These calculated values have been blurred a little, so none is exact

compound & symmetry & case & functional & remark & result \\
\hline
SnO & P4/nmm & Al migration by the interstitial mechanism, tetragonal, charge +1 & approximate r2SCAN & r2SCAN's barrier changed by +0.39 eV from the smaller supercell to the larger, so it may not be converged in the cell's size & energy barrier for diffusion (excluding formation) (within the (0 0 1) plane) 2.24 eV \\
GaSb & F-43m & interstitial Si atom in charge state 0, zinc-blende & approximate HSE06 & - & migration enthalpy (in all three dimensions) 0.64 eV \\
Si & Fd-3m & S in interstitial configuration in charge state 0, diamond-cubic & approximate r2SCAN & - & activation energy for migration (in all three dimensions) 1.56 eV \\
BAs & - & Ru in interstitial configuration carrying total charge 0, zinc-blende, unpaired electrons: 2 & approximate r2SCAN & - & migration energy (in all three dimensions) 1.88 eV \\
ZnS & F-43m & Ca_i(+2), zinc-blende & approximate HSE06 & - & long-range migration barrier (in all three dimensions) 0.94 eV \\
Ge & Fd-3m & Co atom at an interstitial site carrying total charge +1, diamond-cubic, unpaired electrons: 2 & approximate HSE06 & The search reached its limit of time before it had tried every likely hop, so a lower path is likelier than usual & migration energy (in all three dimensions) 0.51 eV \\
AlN & P63mc & interstitial germanium diffusion, wurtzite, charge 0 & approximate r2SCAN & - & kinetic barrier to long-range diffusion (within the (0 0 1) plane) 1.15 eV \\
orthorhombic YF3 & - & diffusing Li interstitials with charge +1 & approximate r2SCAN & - & migration barrier (along [0 1 0]) 1.07 eV \\
MgO & - & Ni_i [0], rock-salt & approximate HSE06 & - & diffusion barrier (in all three dimensions) 0.69 eV \\
bixbyite In2O3 & - & diffusing Ta interstitials in charge state +5 & approximate r2SCAN & In r2SCAN a form with the displaced host atom further from the guest, or the host further rearranged, lies up to 1.2 eV below the lowest compact form & migration enthalpy (in all three dimensions) 1.58 eV \\
tetragonal SrTiO3 & - & C interstitial carrying total charge +4 & approximate r2SCAN & - & migration barrier (in all three dimensions) 2.32 eV \\
LaAlO3 & - & interstitial Mo atoms carrying total charge +2, rhombohedral, unpaired electrons: 4 & approximate HSE06 & If the spin changes on the way, to 2 unpaired electrons, the barrier in r2SCAN could be as low as 0.89 eV; If the spin changes on the way, to 2 unpaired electrons, the barrier in HSE06 could be as low as 0.89 eV; If the spin changes on the way, to 0 unpaired electrons, the barrier in r2SCAN in the smaller cell could be as low as 1.03 eV; In r2SCAN, in the smaller cell, this record's own spin lies at only 1.24 eV at the highest saddle of the path with 0 unpaired electrons & migration energy (in all three dimensions) 1.89 eV \\
Y2O3 & - & As_int in the -1 charge state, bixbyite & approximate r2SCAN & - & hopping barrier for long-range diffusion (in all three dimensions) 1.36 eV \\
HfO2 & Pca21 & Al migration by the vacancy mechanism, polar orthorhombic, on Hf's site, paired with a vacancy of Hf, charge -5 & approximate r2SCAN & The guest and the vacancy have formal charges of one sign, so they may repel, and be kept together only by the definition & migration enthalpy (along [0 0 1]) 2.08 eV \\
TiO2 & P42/mnm & Ta migration by the vacancy mechanism, rutile, on Ti's site, paired with a vacancy of Ti, charge -3 & approximate r2SCAN & - & energy barrier for diffusion (excluding formation) (along [0 0 1]) 1.9 eV \\
ZrSiO4 & I41/amd & migration of interstitial Cr, zircon-type, charge +3, unpaired electrons: 3 & approximate r2SCAN & - & rate-limiting migration barrier (along [0 0 1]) 1.51 eV \\
Si2N2O & Cmc21 & Zn(i) in the +2 charge state, orthorhombic & approximate HSE06 & - & rate-limiting migration barrier (along [0 0 1]) 0.43 eV \\
InP & - & N_P–V_P complex in charge state +1, zinc-blende & approximate r2SCAN & - & activation energy for migration (in all three dimensions) 2.52 eV \\